A fitted model's guesses for possibly hypothetical materials (not simulated directly):

Crystal & Space group & Case & Theory & Remark & Result \\
\hline
InSe monolayer/Ru(11$\bar{2}$0) interface & - & - & ML-r2SCAN+rVV10 & - & unrelaxed work of separation 4.27 J/m² \\
trigonal MgMnAgO$_6$ & P$\bar{3}$ & T/K = 300 & ML-r2SCAN+U+rVV10 & - & isotopically pure lattice thermal conductivity 14.6 W/(m K) \\
hexagonal Ba$_3$CaAg$_4$Sb$_8$As$_4$ & P$\bar{6}$m2 & - & ML-r2SCAN+rVV10 & - & shear modulus 19.3 GPa \\
Ba3NiRu2O9 & P63/mmc & - & ML-r2SCAN & - & bulk modulus 121 GPa \\
P6$_3$/mmc Al$_5$C$_3$N(0001)/F$\bar{4}$3m ZnSe(110) heterojunction & - & - & ML-r2SCAN+rVV10 with HSE06 band edges & - & valence offset (film less substrate) 0.71 eV \\
rhombohedral Na$_3$Y$_3$PaSe$_8$ (10$\bar{1}$4) & R$\bar{3}$m & - & ML-BEEF-vdW, on RPBE's structures & - & adsorption energy of H by BEEF-vdW 0.31 eV \\
TmNiN2 & Amm2 & neutral Tm vacancy, Tm-rich & ML-r2SCAN & - & formation energy 7.15 eV \\
orthorhombic HfSn$_3$O$_8$ & Pmn2$_1$ & W incorporated on the Sn sublattice & ML-r2SCAN with HSE06 band edges & further charges may be stable & transition level above valence band (+1/0) 3.19 eV \\
orthorhombic Yb$_2$PtBi & Amm2 & - & ML-r2SCAN & - & plasma frequency 2.24 eV \\
orthorhombic Hf$_4$ZnHg$_3$F$_{24}$ & Pccm & - & ML-r2SCAN & - & static dielectric constant 9.2 \\
tetragonal MnHO$_4$ & I$\bar{4}$2d & - & ML-r2SCAN & - & hole mass 6.8 m_e \\
monoclinic Sc$_2$Al$_{10}$Ni$_3$Pd$_2$Au$_3$ & Cm & - & ML-r2SCAN, quasi-harmonic to first order & - & mean linear thermal expansion at 300 K by r2SCAN 11.0 10⁻⁶/K \\
amorphous As65Zr35 oxide & - & - & ML-r2SCAN with HSE06's shift & a learned potential made the glass; this method failed a lab check & predicted Tauc gap 5.05 eV \\
In$_x$Ga$_{1-x}$As (x = 0.4375)/Si$_{1-x}$Ge$_x$ (x = 0.75) interface (substrate: Si$_{0.375}$Ge$_{0.625}$(001)) & - & - & ML-HSE06+SOC & this method failed a lab check & electron barrier from the first layer into the second 0.34 eV \\
Co$_3$Mn/ZrO$_2$ & - & - & ML-r2SCAN & a learned potential made the glass; this method failed a lab check & effective work function 4.33 eV \\
P$\bar{4}$m2 HgCdTe$_2$(112) [zincblende (110)]/Pn$\bar{3}$m Cu$_2$O(110) junction, coincidence cell 2 & - & - & ML-r2SCAN+rVV10 & this method failed a lab check & work of separation 0.97 J/m² \\
orthorhombic Ba$_2$Ca$_2$Ni & Cmmm & - & ML-r2SCAN+rVV10 & - & bulk modulus 15.2 GPa \\
P6$_3$/mmc NbSe$_2$(0001) deposited on P2$_1$3 FeSi(100) & - & - & ML-r2SCAN+rVV10 with HSE06 band edges & this method failed a lab check & electron barrier 0.73 eV \\
monoclinic Mn$_5$V$_4$O$_{12}$ & C2/c & - & ML-HSE06 & - & predicted band gap 1.92 eV \\
Sr2MoO5 & C2 & - & ML-r2SCAN & without LO-TO splitting & highest zone-center phonon 865 cm⁻¹ \\
Hf/GaN(000$\bar{1}$) & - & - & ML-r2SCAN & - & interface energy -3.44 J/m² \\
tetragonal La$_3$Cu$_2$ & I4/mmm & - & ML-r2SCAN & - & bulk modulus 42.7 GPa \\
Pmmn Cu$_3$Al(100)/F$\bar{4}$3m GaN(100) junction, coincidence cell 2 & - & - & ML-r2SCAN+rVV10 & this method failed a lab check & work of separation 3.45 J/m² \\
monoclinic Hf$_{16}$Mn$_{16}$N$_{16}$O$_{15}$F$_{16}$ & Cm & - & ML-r2SCANh & - & static dielectric constant 17.6 \\
NbW/HfO$_2$ & - & - & ML-r2SCAN & a learned potential made the glass; this method failed a lab check & effective work function 3.77 eV \\
W2PTe2 & R-3m & - & ML-r2SCAN+rVV10 & - & shear modulus 36.4 GPa \\
orthorhombic Hf$_2$ZrSnN & Cmcm & - & ML-r2SCAN & - & formation energy -1.04 eV per atom \\
melt-quenched amorphous 43.9Al$_2$O$_3$–24.5MgO–15.8SiO$_2$–15.8TiO$_2$ (mol%) & - & - & ML-r2SCAN & a learned potential made the glass & predicted gap with tail states 3.30 eV \\
cubic GdFe$_4$P$_{12}$ & Im$\bar{3}$ & Fe–P antisite pair, charge: 0 & ML-r2SCAN+rVV10 & - & energy to exchange two nearby atoms 4.16 eV \\
orthorhombic MgSbS$_2$Br & Pnma & - & ML-r2SCAN+rVV10 & - & predicted band gap 2.20 eV \\
Cu3SbSe3 & Pnma & Se vacancy & ML-HSE06 & further charges may be stable & transition level above valence band (+1/0) 0.36 eV \\
melt-quenched amorphous 58MgO–42BaO (mol%) & - & - & ML-r2SCAN+rVV10 & a learned potential made the glass & density 4.43 g/cm³ \\